{"formula": "orthorhombic HfMnW (010)", "sg": "Imma", "xc": "ML-r2SCAN", "surface energy σ [J/m²]": 2.8}
{"formula": "interface between Hf₀.₉Al₀.₁O₁.₉₅ and SiGe", "xc": "ML-r2SCAN with hybrid band edges", "remark": "a learned potential made the glass; this method failed a lab check", "conduction band offset (insulator minus the semiconductor) [eV]": 2.1}
{"formula": "interface of ZnCdSe (Zn content 12.5%) with ZnMgSe (Zn content 12.5%) grown on GaSb(110)", "xc": "ML-HSE06 with spin–orbit coupling", "remark": "this method failed a lab check", "valence band offset of the first layer with respect to the second layer [eV]": 0.6}
{"formula": "monolayer WSe₂/Ca₂N interface", "xc": "ML-r2SCAN+rVV10 with HSE06 band edges", "remark": "this method failed a lab check", "n-type Schottky barrier height [eV]": 0.6}
{"formula": "film of TiW on ZrO₂, interfacial oxygen 4.5 nm⁻²", "xc": "ML-r2SCAN", "remark": "a learned potential made the glass; this method failed a lab check", "effective metal work function [eV]": 3.8}
{"formula": "rhombohedral C₂V₂Zr", "sg": "R-3m", "xc": "ML-r2SCAN", "room-temperature resistivity [uOhm cm]": 20}
{"formula": "TiMoN2", "sg": "R-3m", "case": "(0001) surface", "xc": "an ML model of the study of adsorption in HSE06+D4 (starting from r2SCAN's structures)", "energy of adsorption of chlorine from D4-corrected HSE06 [eV]": -1.7}
{"formula": "cubic O₆Sc₃Y", "sg": "Ia-3", "case": "magnesium dopant on a scandium site", "xc": "an ML model of the study of a defect (r2SCAN, against HSE06's band edges)", "remark": "further charges may be stable", "formation energy of the defect with the Fermi level at mid-gap, under growth conditions that favour it [eV]": 0.1}
{"formula": "rhombohedral Ag₃As₂La₆O₆P", "sg": "R3m", "xc": "ML-r2SCAN", "shear modulus G [GPa]": 41}
{"formula": "CuZn(110) on Si3N4(10−10) (β-silicon nitride structure)", "xc": "ML-r2SCAN+rVV10", "remark": "this method failed a lab check", "separation work [J/m²]": 1.9}
{"formula": "TiSn3O8", "sg": "Immm", "case": "V on Sn's site", "xc": "ML-r2SCAN with HSE06 band edges", "remark": "further charges may be stable", "(-1/0) acceptor level above the valence band [eV]": 2.7}
{"formula": "Ba2Zr3InGa9CuOs3", "sg": "Pm-3m", "xc": "ML-r2SCAN", "K0 [GPa]": 102}
{"formula": "Pt3Zr on amorphous ZrO2", "xc": "ML-r2SCAN", "remark": "a learned potential made the glass; this method failed a lab check", "effective metal work function [eV]": 4.6}
{"formula": "tetragonal AlCo₃In₂Ti₆", "sg": "P4/mmm", "xc": "ML-r2SCAN", "K0 [GPa]": 126}
{"formula": "Na3AgS2", "sg": "R-3m", "xc": "ML-r2SCAN+rVV10", "direction-averaged phonon thermal conductivity of the isotopically pure crystal at 300 K from the Boltzmann transport equation with r2SCAN [W/(m K)]": 2.6}
{"formula": "Al2Ir2Ga3", "sg": "C2/m", "xc": "ML-r2SCAN", "predicted energy gap [eV]": 0.0}